Estimates from a network trained on simulations for known or invented materials

Calculations on tetragonal NaZnBiSb (space group No. 139) with ML-DFT (r2SCAN) yield an elastic constant (C12) of 29 GPa.

With ML-DFT (r2SCAN), we obtain for orthorhombic Sm$_7$ScFe$_8$Te$_{24}$ (space group No. 62) an elastic constant (C12) of 31 GPa.

Calculations on tetragonal Tb$_4$AlSe$_3$ (space group No. 139) with ML-r²SCAN+rVV10 yield an elastic constant (C12) of 24 GPa.

With ML-r²SCAN+rVV10, we obtain for triclinic RbBiTe$_2$ (space group No. 2) an elastic constant (C12) of 13 GPa.

With ML-r²SCAN+U, we obtain for monoclinic Y$_3$O$_2$(MgO$_3$) (space group No. 10) an elastic constant (C12) of 94 GPa.

With ML-r²SCAN+rVV10, we obtain for Hf4H3KN2O4 (space group C2/c) an elastic constant (C12) of 70 GPa.

Calculations on orthorhombic EuPd$_2$Ge (space group No. 62) with ML-DFT (r2SCAN) yield an elastic constant (C12) of 74 GPa.

Calculations on FeIrGe (space group P-62m) with ML-DFT (r2SCAN) yield an elastic constant (C12) of 167 GPa.

Calculations on GaCu4Zn2Al (space group R-3m) with ML-DFT (r2SCAN) yield an elastic constant (C12) of 103 GPa.

Calculations on AgPd2Se3 (space group P-3m1) with ML-DFT (r2SCAN) yield an elastic constant (C12) of 56 GPa.

With ML-DFT (r2SCAN), we obtain for orthorhombic ZrMn$_5$Al$_7$ (space group No. 44) an elastic constant (C12) of 37 GPa.

With ML-DFT (r2SCAN), we obtain for monoclinic Ba$_3$Rh$_2$Ga$_4$ (space group No. 12) an elastic constant (C12) of 34 GPa.